Neither calculated nor measured, every value below is a machine-learned model's estimate of what the named method would find. Some random noise has been added.

Surrogate HSE06 | the complex formed when interstitial Pt joins a single Se2V defect in Si | interstitial trapping energy (energy before capture minus energy after, neutral charge states throughout) | 3.2 eV
System: a film of TiN(001) on B-type pentoxide-type Nb2O5(111) with 6.9e14 atoms/cm² of Cl at the interface (remark: not checked against measurements); functional: surrogate r2SCAN; relaxed separation work: 0.05 J/m2.
The surrogate HSE06 result for the pairwise binding energy of the nearest-neighbour pair of F substituting for Ge and an extra Fe atom between lattice sites in Ge (Fd-3m) (remark: all defects neutral) is about 2.6 eV.
Checked the surrogate HSE06 association energy (energy released on pairing, with all species neutral) for the In_Ge substitutional defect as a nearest neighbour of a single H atom replacing Ge in germanium and got 1.07 eV.
For reference, the surrogate r2SCAN dopant segregation energy for the In-on-Si substitution at the boundary between Si(001) and a film of amorphous HfTiO4 (remark: an idealized interface; a learned potential made the glass) is -0.03 eV.
Surrogate HSE06 | the defect in Ge (Fd-3m) made by adding one Au atom in an interstitial position to a vacant site bordered by one Ga in substitutional positions (remark: all defects neutral) | binding energy of the added interstitial | about 4.2 eV
For Mo(110) on anti-anatase-type Mo2N(001) with Zr at a dose of 6.5e14 cm^-2 between them (remark: this method has passed no lab check, and failed one on pairs that react), the surrogate r2SCAN+rVV10 interfacial work of separation (both surfaces relaxed, impurity retained by the one that binds it more strongly) is 2.8 J/m2.
The short answer is that the surrogate HSE06 pair binding strength (energy by which the neutral pair lies below its separate neutral constituents) for one H atom in place of a host Si atom in the first coordination shell of vanadium at an interstitial site in Si is 2.6 eV.
